These calculated values have been blurred a little, so none is exact

The (Ti_{Al} + C_{Al}) complex in alpha-aluminium oxide was studied in approximate HSE06 hybrid DFT (remark: C_Al–Ti_Al(0) has rearranged away from the named sites), where its transition level (2+/0) above Ev equals 4.08 eV.
Within approximate HSE06 hybrid DFT, the (C_{O} + Al_{Zr}) complex in hafnium zirconate (HfZrO₄) in Pc, no. 7 (ordered arrangement of the alloy atoms) is found to have a transition level (0/3−) above Ev of 3.64 eV.